ML-r2SCAN predicts that Na<sub>4</sub>Ge<sub>2</sub>Te<sub>5</sub> (P-1, No. 2) has a shear modulus of elasticity of 10.4 GPa.
ML-r2SCAN+rVV10 gives ordered PdIn<sub>0.8</sub>Al<sub>0.2</sub> (P-1, No. 2) a shear modulus of elasticity of 42.6 GPa.
ML-r2SCAN predicts that LaPrGe<sub>3</sub> (Cmcm, No. 63) has a shear modulus of elasticity of 35.4 GPa.
ML-r2SCAN+rVV10 gives Li<sub>2</sub>MgF<sub>4</sub> (Pbam, No. 55) a shear modulus of elasticity of 43.1 GPa.
ML-r2SCAN predicts that Li3Mg4Ga (R-3m) has a shear modulus of elasticity of 23.8 GPa.
ML-r2SCAN+rVV10 gives KSiGe2H3O6 (P-1) a shear modulus of elasticity of 15.3 GPa.
ML-r2SCAN gives NaZnIr<sub>2</sub>O<sub>8</sub> (Cm, No. 8) a shear modulus of elasticity of 42.5 GPa.
ML-r2SCAN predicts that RbMnO (I4/mmm, No. 139) has a shear modulus of elasticity of 14.0 GPa.
ML-r2SCAN gives Ba2TiSe4 (C2/c) a shear modulus of elasticity of 12.5 GPa.
ML-r2SCAN+rVV10 gives K<sub>2</sub>Zn<sub>2</sub>CdTe<sub>4</sub> (Ibam, No. 72) a shear modulus of elasticity of 11.5 GPa.
ML-r2SCAN gives Ga<sub>5</sub>CoGe<sub>5</sub>BiRu (P2<sub>1</sub>, No. 4) a shear modulus of elasticity of 51 GPa.
ML-r2SCAN gives ordered NaTa<sub>0.5</sub>Nb<sub>0.5</sub>O<sub>3</sub> (R3, No. 146) a shear modulus of elasticity of 53 GPa.
ML-r2SCAN gives Cs<sub>3</sub>Au<sub>2</sub>Ga<sub>4</sub> (C2/m, No. 12) a shear modulus of elasticity of 10.6 GPa.
ML-r2SCAN gives Cr<sub>2</sub>IrAs<sub>6</sub> (Cmcm, No. 63) a shear modulus of elasticity of 83 GPa.
ML-r2SCAN+U+rVV10 predicts that AgNiCl6 (R-3) has a shear modulus of elasticity of 13.6 GPa.
ML-r2SCAN gives KNa<sub>5</sub>AlAs<sub>3</sub> (P2<sub>1</sub>/c, No. 14) a shear modulus of elasticity of 14.5 GPa.